Rough figures, taken from calculations and perturbed at random.

According to approximate hybrid DFT (HSE06), the valence band offset Ev(Si0.5Ge0.5) − Ev(Si) for the Si0.5Ge0.5/Si(001) heterointerface (remark: the alloy is an ordered stand-in) equals 0.3 eV.
If approximate DFT (r2SCAN) is used for AlAs on GaAs(001) with Cu incorporated interstitially at the interface (2D concentration of 1.56×10¹⁴ atoms per cm²), the resulting energy to transfer the dopant from the AlAs interior to the interface is about 0.0 eV.
For the binding energy Eb for neutral pair from neutral constituents (isolated defects minus complex) of a B(Si)-Ga(Si) pair in diamond cubic elemental silicon (No. 227), approximate hybrid DFT (HSE06) yields 0.5 eV.
As for In0.5Al0.5As on In0.5Ga0.5As(001) with F incorporated interstitially at the interface (2D concentration of 1.44×10¹⁴ atoms per cm²), the energy to transfer the dopant from the In0.5Al0.5As interior to the interface with approximate hybrid DFT (HSE06) comes out at about 0.00 eV.
For GaAs/AlAs1−xPx (x = 0.5625) grown on GaAs(001), the valence band offset Ev(GaAs) − Ev(AlAs0.4375P0.5625) at the approximate HSE06 + spin-orbit coupling level of theory is about 0.76 eV.
Based on approximate DFT (r2SCAN), the upper-bound estimate of the (0 1 0) in-plane migration energy barrier for interstitial Ga (Ga(i)) diffusion in ordered ferroelectric Hf0.5Zr0.5O2 (No. 7, charge state +1) is estimated at about 1.5 eV.
The predicted migration barrier in the (0 0 1) plane for interstitial Cl (Cl(i)) diffusion in wurtzite beryllium monoxide (No. 186, charge state +1), using approximate hybrid DFT (HSE06), is 1.91 eV.
For bixbyite Gd2O3(110) contacted by monoclinic TaSb2(20-1) (remark: this method failed a lab check: a barrier's change between two metals on one substrate; 4f levels left out), the approximate r²SCAN+rVV10 with HSE06 band edges n-type Schottky barrier is 2.7 eV.
Next is a F(N)-In(Ga) pair in wurtzite gallium mononitride, where approximate hybrid DFT (HSE06) puts the binding energy Eb for neutral pair from neutral constituents (isolated defects minus complex) at 0.7 eV.
The approximate HSE06 + spin-orbit coupling conduction band offset Ec(AlAs0.5625Sb0.4375) − Ec(GaAs0.5Sb0.5) for GaAs0.5Sb0.5/AlAs0.5625Sb0.4375 on InP(110) is about 0.1 eV.
In the approximate DFT (r2SCAN) description of a F(N)-In(Ga) pair in wurtzite gallium mononitride (No. 186), the lowest energy found at a separation of 3.23 Å relative to the nearest-neighbor pair (charge state +2) is about 0.33 eV.
